# ML estimates for known or invented materials

When amorphous Na0.77Sr0.23O0.234N0.254 is calculated with ML-r2SCAN+rVV10 (remark: a learned potential made the glass), the density is 3.10 g/cm3. When the BiInO3/SrTi0.75Ge0.25O3 heterojunction, pseudomorphic on KTa0.5Nb0.5O3(001) is calculated with an ML model of a dielectric-dependent hybrid + SOC (remark: this method failed a lab check), the conduction-band offset (second layer minus the first layer) is -0.60 eV.